cubic Fe(110)/tetragonal CdSnP2(100) interface; ML-r2SCAN+rVV10 with HSE06 band edges (remark: this method failed a lab check); electron injection barrier 0.51 eV
Y4ZrAg3 in P4/mmm; ML-DFT-r2SCAN; estimated band gap E_g 0.00 eV
SrCaLaNiO6 in Pc, no. 7, at T = 300 K; ML-DFT-r2SCAN; κ_L (isotopically pure) 2.56 W/m-K
LaVO4 in I41/amd, N on O's site; ML-DFT-HSE06 (remark: further charges may be stable); transition level ε(+/0) measured from the VBM 1.39 eV
Mg4Rh2Au3 in C2/m; ML-DFT-r2SCAN; compression modulus 110 GPa
monolayer MoSe2 on W(110); ML-r2SCAN+rVV10 with HSE06 band edges (remark: this method failed a lab check); electron injection barrier 0.80 eV
4H-SiC channel with an amorphous Y0.6Gd0.4O1.5 dielectric; ML-r2SCAN with hybrid band edges (remark: a learned potential made the glass; this method failed a lab check); conduction band discontinuity ΔE_c (positive if higher in Y0.6Gd0.4O1.5) -0.17 eV
Cd2Lu2O5 in Pnma, no. 62; ML-DFT-r2SCAN; estimated band gap E_g 1.52 eV
CsNa(NH2)2 in P3221, no. 154; ML-DFT-r2SCAN; hole effective mass m_p* 6.0 m₀
PdSn3Se4S4 in R-3m, no. 166; ML-DFT-HSE06; estimated band gap E_g 0.86 eV
Na6Ti2O7 in P21/c, no. 14, (001) facet, from the bulk band edges; ML-DFT-r2SCAN; valence band maximum below the vacuum level 4.76 eV
Ag3PTe4 in Pmn21, no. 31, (101) facet, from the bulk band edges; ML-r2SCAN+rVV10; valence band maximum below the vacuum level 4.94 eV